Calculated results with some random noise added

At the approximate HSE06 level, the complex formed by a Ti substitutional on Si and a Sc substitutional on Si (Ti_Si–Sc_Si) in 4H-SiC in P63mc, hexagonal shows a charge-state transition level (0/1−) referenced to the VBM of 0.47 eV.
At the approximate HSE06 level, the complex formed by a P substitutional on N and a Ca substitutional on Ga (P_N–Ca_Ga) in hexagonal GaN (remark: Ca_Ga–P_N can rearrange into a lower defect) shows a charge-state transition level (0/1−) referenced to the VBM of 0.77 eV.
According to approximate HSE06, a Ta substitutional on Hf (Ta_Hf) in monoclinic HfZrO4 in Pc, monoclinic (atomically ordered alloy) has a charge-state transition level (0/1−) referenced to the VBM of 5.42 eV.